compound; space group; system; theory; remark; result
a-(Y0.43B0.31Al0.26)2O3; -; -; ML-r²SCAN+rVV10; a learned potential made the glass; volumetric mass density 4.0 g/cc
CsVO2(SeO3); P21; -; ML-DFT-HSE06; -; clamped-ion dielectric permittivity ε(∞) 2.9
SmSbO4; C2/c; neutral O vacancy (VO), at the O-rich extreme; ML-DFT-r2SCAN; -; formation enthalpy 3.3 eV
Tl (0001)/rhenium trioxide-structured ReO3 (110) interface; -; -; ML-r²SCAN+rVV10; this method failed a lab check; reversible work per unit area to separate the interface into two free surfaces 0.7 J m-2